Surrogate-model predictions for possibly hypothetical materials:

With ML-r²SCAN + spin-orbit coupling, we obtain for monoclinic CsSbP₂S₆ (P2₁) a conduction-band spin-splitting coefficient α of 0.2720 eV Å.
With ML-r²SCAN + spin-orbit coupling, we obtain for C20H12AgN3O3 (P-3) a conduction-band spin-splitting coefficient α of 0.0000 eV Å.
Calculations on monoclinic SnKSe₄ (P2₁/c) with ML-r²SCAN + spin-orbit coupling yield a conduction-band spin-splitting coefficient α of 0.0000 eV Å.
Calculations on monoclinic Sc₂H₆Au₄C₁₅I₄ (P2₁/c) with ML-r²SCAN + spin-orbit coupling yield a conduction-band spin-splitting coefficient α of 0.0000 eV Å.
With ML-r²SCAN + spin-orbit coupling, we obtain for triclinic Tl₂Se₄Te (P1̄) a conduction-band spin-splitting coefficient α of 0.0000 eV Å.
Calculations on orthorhombic PaCuS₃ (Cmcm) with ML-r²SCAN + spin-orbit coupling yield a conduction-band spin-splitting coefficient α of 0.0000 eV Å.
With ML-r²SCAN + spin-orbit coupling, we obtain for triclinic InNbAs₄S₄₀ (P1̄) a conduction-band spin-splitting coefficient α of 0.0000 eV Å.
With ML-r²SCAN + spin-orbit coupling, we obtain for triclinic B₁₃H₁₀INO₂ (P1̄) a conduction-band spin-splitting coefficient α of 0.0000 eV Å.
With ML-r²SCAN + spin-orbit coupling, we obtain for triclinic C₂₄H₂₄I₂O₂Mn₂ (P1̄) a conduction-band spin-splitting coefficient α of 0.0000 eV Å.
Calculations on trigonal GeH₂P₂O₆ (P3̄m1) with ML-r²SCAN + spin-orbit coupling yield a conduction-band spin-splitting coefficient α of 0.0000 eV Å.
With ML-r²SCAN + spin-orbit coupling, we obtain for orthorhombic In₂BaO₄ (Pnma) a conduction-band spin-splitting coefficient α of 0.0000 eV Å.
With ML-r²SCAN + spin-orbit coupling, we obtain for tetragonal Sr₃Cs₄H₁₀ (I4/mmm) a conduction-band spin-splitting coefficient α of 0.0000 eV Å.
Calculations on rhombohedral Y₄C₃GeO₁₄ (R3̄m) with ML-r²SCAN + spin-orbit coupling yield a conduction-band spin-splitting coefficient α of 0.0000 eV Å.
Calculations on monoclinic Ti₂Pm₂O₇ (C2/c) with ML-r²SCAN + spin-orbit coupling yield a conduction-band spin-splitting coefficient α of 0.0000 eV Å.
With ML-r²SCAN + spin-orbit coupling, we obtain for orthorhombic ScCdAgO₃ (Cmcm) a conduction-band spin-splitting coefficient α of 0.0000 eV Å.
Calculations on triclinic C₁₄H₂₁Sb₃OS (P1̄) with ML-r²SCAN + spin-orbit coupling yield a conduction-band spin-splitting coefficient α of 0.0000 eV Å.
Calculations on orthorhombic lead bismuth oxybromide (PbBiO₂Br) (Cmcm) with ML-r²SCAN + spin-orbit coupling yield a conduction-band spin-splitting coefficient α of 0.0000 eV Å.
Calculations on triclinic N₁₂H₁₆O₂ (P1̄) with ML-r²SCAN + spin-orbit coupling yield a conduction-band spin-splitting coefficient α of 0.0000 eV Å.
With ML-r²SCAN + spin-orbit coupling, we obtain for orthorhombic CuScSrS₃ (Cmcm) a conduction-band spin-splitting coefficient α of 0.0000 eV Å.
With ML-r²SCAN + spin-orbit coupling, we obtain for K7LiSnTe6O18 (Pmn21) a conduction-band spin-splitting coefficient α of 0.1555 eV Å.
With ML-r²SCAN + spin-orbit coupling, we obtain for trigonal Ag₃CdCsFrP₉ (P3) a conduction-band spin-splitting coefficient α of 0.0831 eV Å.
With ML-r²SCAN + spin-orbit coupling, we obtain for triclinic Al₄Tb₄Se₁₁ (P1) a conduction-band spin-splitting coefficient α of 0.0919 eV Å.
Calculations on trigonal Mg₃O₅H₄ (P3̄m1) with ML-r²SCAN + spin-orbit coupling yield a conduction-band spin-splitting coefficient α of 0.0000 eV Å.
Calculations on orthorhombic Ga₂Ba₅Se₈ (Cmce) with ML-r²SCAN + spin-orbit coupling yield a conduction-band spin-splitting coefficient α of 0.0000 eV Å.